Approximate values from a learned model for materials that may not exist (not calculations)

With ML-r2SCAN with HSE06's shift, we obtain for amorphous Ge49Ga24Te27 (remark: a learned potential made the glass; this method failed a lab check) a predicted Tauc optical gap of 0.62 eV.
Calculations on glassy Hf<sub>0.73</sub>Si<sub>0.2</sub>Zr<sub>0.07</sub>O<sub>2</sub> with ML-r2SCAN with HSE06's shift (remark: a learned potential made the glass; this method failed a lab check) yield a predicted Tauc optical gap of 5.57 eV.
With ML-r2SCAN with HSE06's shift, we obtain for glassy Al<sub>0.58</sub>Hf<sub>0.25</sub>Sr<sub>0.17</sub>O<sub>1.54</sub> (remark: a learned potential made the glass; this method failed a lab check) a predicted Tauc optical gap of 5.77 eV.
With ML-r2SCAN with HSE06's shift, we obtain for amorphous Ti53Pb47 oxynitride with 20% N (remark: a learned potential made the glass; this method failed a lab check) a predicted Tauc optical gap of 3.05 eV.
Calculations on glassy HfAlO<sub>x</sub>N<sub>y</sub> (Hf:Al = 62:38, O:N = 29:71) with ML-r2SCAN with HSE06's shift (remark: a learned potential made the glass; this method failed a lab check) yield a predicted Tauc optical gap of 3.24 eV.
Calculations on glassy Zn<sub>0.6</sub>W<sub>0.19</sub>Ge<sub>0.13</sub>Si<sub>0.08</sub>O<sub>1.59</sub> with ML-r2SCAN with HSE06's shift (remark: a learned potential made the glass; this method failed a lab check) yield a predicted Tauc optical gap of 4.01 eV.
With ML-r2SCAN with HSE06's shift, we obtain for glassy Ga<sub>0.19</sub>Si<sub>0.24</sub>Te<sub>0.57</sub> (remark: a learned potential made the glass; this method failed a lab check) a predicted Tauc optical gap of 1.13 eV.
Calculations on amorphous Fe83Zn13Ti4 oxide with ML-r2SCAN with HSE06's shift (remark: a learned potential made the glass; this method failed a lab check) yield a predicted Tauc optical gap of 3.77 eV.
Calculations on amorphous Al63Ta24Hf13 oxide with ML-r2SCAN with HSE06's shift (remark: a learned potential made the glass; this method failed a lab check) yield a predicted Tauc optical gap of 5.04 eV.
Calculations on glassy Si<sub>0.53</sub>K<sub>0.38</sub>Mg<sub>0.09</sub>O<sub>1.34</sub> with ML-r2SCAN with HSE06's shift (remark: a learned potential made the glass; this method failed a lab check) yield a predicted Tauc optical gap of 5.71 eV.
Calculations on glassy SiBBaZrO<sub>x</sub>N<sub>y</sub> (Si:B:Ba:Zr = 65:19:11:5, O:N = 70:30) with ML-r2SCAN with HSE06's shift (remark: a learned potential made the glass; this method failed a lab check) yield a predicted Tauc optical gap of 4.58 eV.
Calculations on (ZrO2)0.824(Na2O)0.176 glass with ML-r2SCAN with HSE06's shift (remark: a learned potential made the glass; this method failed a lab check) yield a predicted Tauc optical gap of 5.25 eV.